Read every value below as a machine-learned estimate of what the stated method would give, not as a calculation or measurement. Some random noise has been added.

We report the ML-HSE06 trap binding energy (last interstitial only, all species neutral, positive if trapped) for diamond-cubic Ge (Fd-3m) containing an interstitial F atom attached to a vacancy with three As on neighbouring lattice sites as 2.20 eV.
System: the Pt$_2$Ge (Fe2P type)/Si(001) interface with one Hf atom in an interstitial position (remark: an idealized interface); functional: ML-r2SCAN; segregation energy (best interface site versus semiconductor bulk, negative values favour pile-up): about -3.3 eV.
The energy of segregation (dopant at the optimal interface site minus dopant in the semiconductor) for a single Co interstitial at the a-Si$_{0.7}$Ge$_{0.3}$O$_2$/Si(001) interface (remark: an idealized interface; a learned potential made the glass), according to ML-r2SCAN, is about -0.7 eV.
Note that the ML-HSE06 binding energy (neutral pair from neutral constituents, isolated defects minus complex) for F on Ge's site next to Sr on Ge's site in diamond-cubic Ge (Fd-3m) is 3.1 eV.
